* Cu3SbSc2 [P6_3/mmc, no. 194]: ML-r2SCAN visible transmittance T_vis at a film thickness of 10 nm 26 %
* Ca2In3Rh [Pmm2, no. 25]: ML-r2SCAN visible transmittance T_vis at a film thickness of 10 nm 31 %
* Y6ScAl2 [C2/m]: ML-r2SCAN visible transmittance T_vis at a film thickness of 10 nm 27 %
* MgMo16Ir4Pd3 [P2/m]: ML-r2SCAN visible transmittance T_vis at a film thickness of 10 nm 12 %
* Al12Ru10Sm [R3, no. 146]: ML-r2SCAN visible transmittance T_vis at a film thickness of 10 nm 27 %
* Co4CrFe3 [R-3m, no. 166]: ML-r2SCAN visible transmittance T_vis at a film thickness of 10 nm 16 %
* Sr3Ca2Bi4 [C2/m]: ML-r2SCAN+rVV10 visible transmittance T_vis at a film thickness of 10 nm 35 %
* Au2Ba2Sb [Cmmm, no. 65]: ML-r2SCAN+rVV10 visible transmittance T_vis at a film thickness of 10 nm 36 %
* Al3AuGe2Zr3 [P-62m, no. 189]: ML-r2SCAN visible transmittance T_vis at a film thickness of 10 nm 20 %
* NbMo5 [Cmmm]: ML-r2SCAN visible transmittance T_vis at a film thickness of 10 nm 15 %
* Hf2PPd2 [R-3m, no. 166]: ML-r2SCAN+rVV10 visible transmittance T_vis at a film thickness of 10 nm 29 %
* Al2C3Cr5 [R-3m, no. 166]: ML-r2SCAN visible transmittance T_vis at a film thickness of 10 nm 26 %
* Ru3S [Cm, no. 8]: ML-r2SCAN visible transmittance T_vis at a film thickness of 10 nm 11 %
* Ca6MgZn12Ga9Cu2 [P21/m]: ML-r2SCAN visible transmittance T_vis at a film thickness of 10 nm 24 %
* Cu2MgSn2 [P-3m1, no. 164]: ML-r2SCAN visible transmittance T_vis at a film thickness of 10 nm 15 %
* Ni2RhY2 [C2/c, no. 15]: ML-r2SCAN visible transmittance T_vis at a film thickness of 10 nm 21 %
* MnSe4Te [C2/m, no. 12]: ML-r2SCAN+rVV10 visible transmittance T_vis at a film thickness of 10 nm 25 %
* BBaGe3La3Os4 [Pmmn, no. 59]: ML-r2SCAN visible transmittance T_vis at a film thickness of 10 nm 30 %
* Ag2CuSc3Y3 [Cmmm, no. 65]: ML-r2SCAN visible transmittance T_vis at a film thickness of 10 nm 36 %
* Zr3TiAl8 [R3m]: ML-r2SCAN visible transmittance T_vis at a film thickness of 10 nm 16 %
* AgGa3Pd7Rh16Zn21 [Cm, no. 8]: ML-r2SCAN visible transmittance T_vis at a film thickness of 10 nm 27 %
* CaSc3Os [Pm-3m]: ML-r2SCAN visible transmittance T_vis at a film thickness of 10 nm 28 %
* La2OSb2Y2 [I4/mmm, no. 139]: ML-r2SCAN visible transmittance T_vis at a film thickness of 10 nm 49 %
* AlFe7Ni2Zn2 [R3m, no. 160]: ML-r2SCAN visible transmittance T_vis at a film thickness of 10 nm 24 %